Sc3Ta3Si2B8W2 (P-1, triclinic)
functional: ML-r2SCAN meta-GGA
predicted band gap: 0.0 eV

amorphous 78.8HfO2-11.5Ta2O5-9.7Al2O3 (mol%)
functional: ML-r²SCAN+rVV10
remark: a learned potential made the glass
mass density: 8.5 g/cm3

Th3Ti8Ge3Se3O3 (C2/m, monoclinic), (312)-oriented surface
functional: ML-RPBE
RPBE Ead(CH3): 0.0 eV

Rb4Ge7As3Se19 (R-3, rhombohedral), T = 300 K
functional: ML-r²SCAN+rVV10
isotopically pure κph: 0.4 W/mK

Sc(0001) on PdCoO2(01−12) (delafossite structure)
functional: ML-r²SCAN+rVV10
remark: this method failed a lab check
ideal work of separation: 5.1 J m⁻²

Sr2CrRuO6 (Pmm2, orthorhombic), neutral Ru vacancy, Ru-rich conditions
functional: ML-r²SCAN+U
formation energy: 5.5 eV

Mg4NiGa3 (P4/mmm, tetragonal)
functional: ML-r2SCAN meta-GGA
ΔHf: -0.1 eV/atom

CaY2Ag2O5 (Pmmn, orthorhombic), (001)-oriented surface, from the bulk band edges
functional: ML-r2SCAN meta-GGA
ionization potential: 4.4 eV

MgSi4B12 (C2, monoclinic), (42-1)-oriented surface
functional: ML-r2SCAN meta-GGA
surface formation energy: 2.1 J m⁻²

Pmc21 ScAlN2(110) [wurtzite (10-10)] on Fm-3m Na2Se(111)
functional: ML-r²SCAN+rVV10 with HSE06 band edges
VBO (ScAlN2 − Na2Se): 0.3 eV

BeO2H2(011) contacted by NiSb(10-10), lattice match 3
functional: ML-r²SCAN+rVV10 with HSE06 band edges
remark: this method failed a lab check
n-type Schottky barrier height: 3.5 eV

CsK2Cu3As2 (R-3m)
functional: ML-r²SCAN+rVV10
bulk modulus B: 28 GPa

Rb2Tl2Ni2MoCl17 (C2221, orthorhombic)
functional: ML-r²SCAN+U+rVV10
CBM effective mass: 4 m0

amorphous 73.5HfO2-24.5BaO-2B2O3 (mol%)
functional: ML-r2SCAN meta-GGA
remark: a learned potential made the glass
zero-frequency dielectric constant: 16

LiIn3P2S2 (P-4m2)
functional: ML-HSE06 hybrid DFT
electronic dielectric constant: 6.5

R-3m Bi2Te2S(0001) on Pca21 HfO2(110), fit 3
functional: ML-r²SCAN+rVV10 with HSE06 band edges
VBO (Bi2Te2S − HfO2): 1.7 eV

Sr4AuGa12 (Im-3m, cubic), (110)-oriented surface
functional: ML-r2SCAN meta-GGA
surface formation energy: 0.7 J m⁻²

BeGaSiP3 (P2221), S on P's site
functional: ML-HSE06 hybrid DFT
remark: further charges may be stable
trap level Et − Ev (0/-1): 2.0 eV

Ba2P2TeO9 (P-1, triclinic), Cl substituting for O
functional: ML-HSE06 hybrid DFT
remark: further charges may be stable
trap level Et − Ev (+1/0): 3.3 eV

TiCr2 on diamond(001)
functional: ML-r²SCAN with HSE06 band edges
remark: this method failed a lab check
n-type Schottky barrier height: 3.8 eV

amorphous Ba0.7Al0.3O1.15 on GaN
functional: ML-r²SCAN with hybrid band edges
remark: a learned potential made the glass; this method failed a lab check
conduction-band offset ΔEc (barrier for electrons): 1.4 eV

Sc3Mn2V6Cu6 (P-3m1, trigonal)
functional: ML-DFT (PBEsol)
shear modulus G: 52 GPa

ZnSe(110) contacted by VB(111)
functional: ML-r²SCAN+rVV10 with HSE06 band edges
remark: this method failed a lab check
n-type Schottky barrier height: 0.4 eV

amorphous Sr0.7Be0.3O1 on GaN
functional: ML-r²SCAN with hybrid band edges
remark: a learned potential made the glass; this method failed a lab check
conduction-band offset ΔEc (barrier for electrons): 1.4 eV